Machine-learning estimates for known or invented materials (not simulated directly).

With ML-HSE, we obtain for rhombohedral Ba2CuF7 in R3 an estimated band gap of 3.5 eV.
With ML-G0W0 with spin-orbit coupling, we obtain for Mg3ZnTi4O12 in R3 an estimated band gap of 5.4 eV.
With ML-GW (G0W0 from HSE06), we obtain for monoclinic Ba2SrFeN3 in C2/m an estimated band gap of 1.1 eV.
Calculations on Mo9TeO30 in P21/m with ML-HSE yield an estimated band gap of 2.5 eV.
Calculations on monoclinic Y4AuTeS2 in P2/m with ML-HSE yield an estimated band gap of 0.0 eV.
Calculations on orthorhombic Cu2PbTeS2 in Imm2 with ML-HSE yield an estimated band gap of 0.0 eV.
Calculations on Zn4TeSe3 in P21 with ML-DD-r2SCANH with spin-orbit coupling yield an estimated band gap of 2.5 eV.
With ML-HSE, we obtain for orthorhombic Hg2AlAsSe2 in Cmc2_1 an estimated band gap of 0.8 eV.
Calculations on ThPdPtS4 in I41/a with ML-HSE yield an estimated band gap of 1.1 eV.
With ML-HSE, we obtain for ZnMgN in R3m an estimated band gap of 0.0 eV.
Calculations on monoclinic C11H11ClN2O2 in P2_1 with ML-HSE yield an estimated band gap of 4.0 eV.
Calculations on monoclinic AgLiBeGaTe4 in P2 with ML-HSE06+D3 yield an estimated band gap of 0.0 eV.